Neural-network predictions (not first-principles results)

Ba₂CaMg₁₆ (R3m, No. 160) by ML-r²SCAN → lightness in the CIE L*a*b* color space 89.8
LaYSb₂ (Fm3̄m, No. 225) by ML-r²SCAN+rVV10 → lightness in the CIE L*a*b* color space 67.6
YPd₄Fe (Cmmm, No. 65) by ML-r²SCAN → lightness in the CIE L*a*b* color space 80.9
Zr₂InGe (Amm2, No. 38) by ML-r²SCAN → lightness in the CIE L*a*b* color space 74.5
LaOs₄Ga₄ (P4₂/n, No. 86) by ML-r²SCAN → lightness in the CIE L*a*b* color space 74.2
LaPd2In2 (C2/m) by ML-r²SCAN → lightness in the CIE L*a*b* color space 77.0
Ag₄Se₂F (Cmcm, No. 63) by ML-r²SCAN+U → lightness in the CIE L*a*b* color space 54.0
Sr2Pd4As3 (I-4m2) by ML-r²SCAN → lightness in the CIE L*a*b* color space 72.1
BaPt₄Mg₄ (P4₂/nmc, No. 137) by ML-r²SCAN → lightness in the CIE L*a*b* color space 80.2
Cu₈NiIr₂Pt (I4/mmm, No. 139) by ML-r²SCAN → lightness in the CIE L*a*b* color space 83.7
V5La2As (I4/mcm) by ML-r²SCAN → lightness in the CIE L*a*b* color space 79.4
BaMg₇Ga₅ (Imm2, No. 44) by ML-r²SCAN → lightness in the CIE L*a*b* color space 89.7
TiTa₄Ir₅ (P4/mmm, No. 123) by ML-r²SCAN → lightness in the CIE L*a*b* color space 76.9
Ti4Ru2In5 (P2/m) by ML-r²SCAN → lightness in the CIE L*a*b* color space 78.6
Tm4Ta3 (I-43d) by ML-r²SCAN+rVV10 → lightness in the CIE L*a*b* color space 78.3
Nb₄C₃S (P6₃/mmc, No. 194) by ML-r²SCAN → lightness in the CIE L*a*b* color space 84.1